# Machine-learning estimates for known or invented materials (not simulated directly)

According to ML-r2SCAN, Cd-doped Pt at 750 K has a segregation free energy at grain boundaries (ΔF_seg) of -0.19 eV.

At the ML-r2SCAN level, As-doped Al at 850 K shows a segregation free energy at grain boundaries (ΔF_seg) of -0.46 eV.

At the ML-r2SCAN level, Zr-doped Al at 650 K shows a segregation free energy at grain boundaries (ΔF_seg) of -0.43 eV.

According to ML-r2SCAN, Mo in Al at 800 K has a segregation free energy at grain boundaries (ΔF_seg) of -0.33 eV.

At the ML-r2SCAN level, La-doped Ir at 400 K shows a segregation free energy at grain boundaries (ΔF_seg) of -2.16 eV.

At the ML-r2SCAN level, Sc in Mo at 600 K shows a segregation free energy at grain boundaries (ΔF_seg) of -0.52 eV.

According to ML-r2SCAN, Hg-doped Ru at 550 K has a segregation free energy at grain boundaries (ΔF_seg) of -0.90 eV.

According to ML-r2SCAN, P-doped Cu at 900 K has a segregation free energy at grain boundaries (ΔF_seg) of -0.83 eV.